(100) monoclinic SrVF6 surface [#12] by ML-r2SCAN+U => surface energy γ 0.2 J m⁻²
monoclinic PuO2(SO4) (plutonyl sulfate) [#15] by ML-HSE06 => predicted E_gap 3.3 eV
hexagonal Pr3Co11B4 [#191] by ML-r²SCAN (remark: 4f levels left out) => predicted E_gap 0.0 eV
AuPt on amorphous ZrO2 by ML-r²SCAN (remark: a learned potential made the glass) => work of separation with slabs frozen at the interface geometry 1.0 J m⁻²
rhombohedral NiTiO3(0001)/cubic GaAs(111)B by ML-r2SCAN+rVV10 with HSE06 band edges => VBM of the film relative to the substrate -2.5 eV
GaSb/InGaAs (In content 56.25%) heterojunction on a (001) In0.6875Ga0.3125As substrate by ML-HSE06 + spin-orbit coupling (remark: this method failed a lab check) => VBM of the first layer relative to the second layer 0.7 eV
cubic ZnRh2Se4 [#227], Mn on the Rh site by ML-HSE06 (remark: further charges may be stable) => charge-state transition level (0/+1) referenced to the VBM 0.2 eV
orthorhombic CsAuThSe3 [#63], temperature: 300 by ML-r2SCAN+rVV10 => isotopically pure average lattice thermal conductivity at 300 K (r2SCAN, BTE) 1.2 W/m·K